Read every value below as a machine-learned estimate of what the stated method would give, not as a calculation or measurement. Some random noise has been added.

For the Nb6C5 (relaxed from COD 1536531)/Si(111) interface with a single Sc interstitial (remark: an idealized interface), the segregation energy (negative when the best interface site is more stable than a site inside the semiconductor) expected from ML-r²SCAN is about -2.66 eV.
For the binding energy (energy released when two neutral defects form a neutral pair) for the first-neighbour pair formed by substitutional Sn on the Mo site and a single Al adatom in monolayer MoSe2, the ML-HSE06 value is 2.5 eV.
Method: ML-HSE06; property: E_bind (positive means attraction) for neutral pair from neutral constituents; structure: a Sb–Mn defect pair (Sb(O)–Mn(Sn)) in rutile stannic oxide (P4₂/mnm); value: 2.9 eV.
The short answer is that the ML-HSE06 pair binding energy (> 0 is attractive) for neutral defects for the complex formed by a H atom occupying a Si lattice site and interstitial Ru in zinc-blende Si0.5Ge0.5 (compositionally ordered alloy) is 2.8 eV.
Here the cluster binding energy (isolated neutral vacancy and dopants minus the neutral cluster) for the PGa3V complex in diamond-cubic germanium is given by ML-HSE06 as 3.02 eV.
Our ML-r²SCAN estimate of the dopant segregation energy for Na at an interstitial site at the Ta (bcc)/SiGe(110) interface (remark: an idealized interface) is about -1.4 eV.
